Surrogate-model predictions for possibly hypothetical materials (not calculations):

ML-r2SCAN+rVV10 with HSE06 band edges run on C40 NbGe2(10-10)/rhombohedral BiFeO3(11-20) Schottky contact (remark: this method failed a lab check) finished: n-type barrier height = 1.04 eV
ML-r2SCAN+rVV10 with HSE06 band edges run on hexagonal Co(0001)/rhombohedral Bi2Se3(0001) Schottky contact (remark: this method failed a lab check) finished: n-type barrier height = -0.82 eV
ML-r2SCAN+rVV10 with HSE06 band edges run on I4/mmm Pt2Si(100) on P21/c ZrO2(110) (remark: this method failed a lab check) finished: n-type barrier height = 1.97 eV
ML-r2SCAN+rVV10 with HSE06 band edges run on tetragonal FePt(100)/tetragonal BaTiO3(100) Schottky contact (remark: this method failed a lab check) finished: n-type barrier height = 0.26 eV
ML-r2SCAN+rVV10 with HSE06 band edges run on fcc Au(100)/tetragonal BaTiO3(110) Schottky contact (remark: this method failed a lab check) finished: n-type barrier height = 0.44 eV
ML-r2SCAN+rVV10 with HSE06 band edges run on hexagonal PdTe(0001)/tetragonal ZrO2(001) Schottky contact (remark: this method failed a lab check) finished: n-type barrier height = 1.70 eV
ML-r2SCAN+rVV10 with HSE06 band edges run on Fm-3m Ag(111) on Fm-3m Cs2SnCl6(111), fit 3 (remark: this method failed a lab check) finished: n-type barrier height = 0.39 eV
ML-r2SCAN+rVV10 with HSE06 band edges run on P6222 NbSi2(0001) on F-43m AlAs(111)A (remark: this method failed a lab check) finished: n-type barrier height = 0.98 eV
ML-r2SCAN+rVV10 with HSE06 band edges run on hexagonal NiSb(10-11)/orthorhombic Cs2S3(110) Schottky contact (remark: this method failed a lab check) finished: n-type barrier height = 1.42 eV
ML-r2SCAN+rVV10 with HSE06 band edges run on cubic CoSi(110)/cubic PbSe(100) Schottky contact, lattice match 2 (remark: this method failed a lab check) finished: n-type barrier height = -0.11 eV
ML-r2SCAN+rVV10 with HSE06 band edges run on C15 YRh2(100)/cubic FeS2(100) Schottky contact (remark: this method failed a lab check) finished: n-type barrier height = 0.51 eV
ML-r2SCAN+rVV10 with HSE06 band edges run on hcp Er(10-10)/cubic BaSnO3(110) Schottky contact, lattice match 2 (remark: this method failed a lab check; 4f levels left out) finished: n-type barrier height = -0.86 eV